Values estimated by a neural network for materials that may not exist

compound & symmetry & system & method & ionization energy [eV] \\
\hline
monoclinic C₁₆H₁₇ClO₆ & C2, No. 5 & (101̄) surface plane, from the bulk band edges & ML-r²SCAN & 5.84 \\
In2SiF6 & Fmmm & (013) surface, from the bulk band edges & ML-HSE & 6.02 \\
trigonal BaMg₂P₂ & P3̄m1, No. 164 & (101̄1) surface plane, from the bulk band edges & ML-HSE & 3.92 \\
orthorhombic FeTeS & Pmn2₁, No. 31 & (010) surface plane, from the bulk band edges & ML-r²SCAN & 4.66 \\
Sc4O4(OH)2S & R-3m & (10-17) surface, from the bulk band edges & ML-r²SCAN & 4.92 \\
hexagonal KScMo₁₂S₂₆ & P6̄, No. 174 & (213̄1) surface plane, from the bulk band edges & ML-r2SCAN+rVV10 & 5.39 \\
monoclinic AgInO(SO₄) & C2/c, No. 15 & (110) surface plane, from the bulk band edges & ML-HSE & 7.91 \\
TiGe4O10 & P-1 & (010) surface, from the bulk band edges & ML-HSE & 9.07 \\
Al2CuSe3S & P3 & (0001) surface, from the bulk band edges & ML-r²SCAN & 6.19 \\
triclinic K₂PuCl₆ & P1̄, No. 2 & (001) surface plane, from the bulk band edges & ML-r2SCAN+rVV10 & 6.95 \\
tetragonal RbSr₄Sb₃O & I4/mcm, No. 140 & (101) surface plane, from the bulk band edges & ML-r2SCAN+rVV10 & 3.01 \\
orthorhombic CuGeVO₄ & Cmcm, No. 63 & (061) surface plane, from the bulk band edges & ML-HSE & 5.81 \\